Machine-learning estimates, not calculations

We ran surrogate r2SCAN+rVV10 on Pd₂Si (0001) (P6̄2m) covered by Hf₃Al₃C₅ (0001) (P6₃/mmc) and found that its work of separation is 3.41 J/m².